At the ML-r2SCAN meta-GGA level, the (1 1 -2) surface of ThTl₂O₃ [C2/m, monoclinic] shows a surface energy of 0.3 J/m².
At the ML-r2SCAN meta-GGA level, amorphous SiO2/HfO2 with an oxide layer of 75% Tl and 25% Ti (remark: a learned potential made the glass; this method failed a lab check; the HfO2 is largely crystalline) shows a threshold shift of -0.99 V.
According to ML-RPBE, the (110) surface of FeRhSn [F-43m] has an adsorption energy of OH by RPBE of -0.2 eV.
According to ML-r2SCAN meta-GGA, ordered SrPt₂Sb₀.₅P₁.₅ [P-4m2, tetragonal] has a plasma frequency of 4.1 eV.
At the ML-HSE06 hybrid DFT level, CuYSrS₃ [Pnma, orthorhombic] shows a predicted band gap of 2.1 eV.
According to ML-r2SCAN+rVV10, amorphous Sc₀.₈₉Ge₀.₁₁O₀.₂₁N₀.₈₉₆ (remark: a learned potential made the glass) has a Young's modulus of 151 GPa.
According to ML-r2SCAN with HSE06 band edges, Ta₃Sb on Ge(110) (remark: this method failed a lab check) has an electron barrier of 0.6 eV.
According to ML-r2SCAN meta-GGA, W₂LaTlO₈ [I-4, tetragonal] has an electronic permittivity by r2SCAN of 4.1.
According to ML-r2SCAN+rVV10 with HSE06 band edges, the cubic BaS(100)/orthorhombic LaYO₃(100) interface has a valence offset (film less substrate) of 1.0 eV.
At the ML-HSE06 hybrid DFT level, HgSnCl4 [C2/c] shows a predicted band gap of 3.1 eV.
According to ML-r2SCAN meta-GGA, ordered TaNiGe₀.₅Si₀.₅ [Pmc2₁, orthorhombic] has a plasma frequency of 2.5 eV.
At the ML-HSE06 hybrid DFT level, Na₂SrBr₄ [C2/m, monoclinic] shows a predicted band gap of 5.4 eV.